Machine-learning estimates for known or invented materials (not first-principles results)

formula, space group, case, functional, remark, result
MnSbHCO₇, P2₁/c, -, ML-r²SCAN+U, -, estimated energy band gap 1.80 eV
NbMo₄Si₃(4 1 1) surface, I4/mcm, -, ML-r2SCAN, -, E_vac − E_F 4.28 eV
Pm-3m ZrIr3(100) on P4/nmm CaHCl(001), -, -, ML-r²SCAN+rVV10 with HSE06 band edges, this method failed a lab check, Schottky barrier height for electrons 1.80 eV
Zr₄AuGaN₂, P6̄m2, -, ML-HSE06, -, estimated energy band gap 0.00 eV
LaBiS₃, Pnma, -, ML-r²SCAN+rVV10, -, conduction-band effective mass 0.72 m₀
Pb₅Zr₄TiO₁₅, Cm, N on the O site, ML-r²SCAN with HSE06 band edges, further charges may be stable, transition level ε(0/−) measured from the VBM 1.05 eV
Li2NiIn2O5, C2/c, -, ML-r2SCAN, -, high-frequency dielectric constant 4.17
VNi₂Ga/CdS (101̄0), -, -, ML-r2SCAN, -, interface energy 0.49 J/m2
NaNbO3/CaZrO3 on SrTiO3(001), -, -, an ML model of a dielectric-dependent hybrid with spin–orbit coupling, this method failed a lab check, CBO (CaZrO₃ − NaNbO₃) 2.53 eV
Hf4SiC2Sb, P-6m2, -, ML-r2SCAN, -, estimated energy band gap 0.00 eV
"AlAsP (37.5% P)/SiGe (96.875% Ge) heterojunction, coherently strained to (110)-oriented Ge", -, -, ML-HSE06 with spin–orbit coupling, this method failed a lab check, VBO (AlAs₀.₆₂₅P₀.₃₇₅ − Si₀.₀₃₁₂₅Ge₀.₉₆₈₇₅) -1.38 eV
amorphous As28Se72, -, -, ML-r²SCAN+rVV10, a learned potential made the glass, E_form 0.01 eV atom⁻¹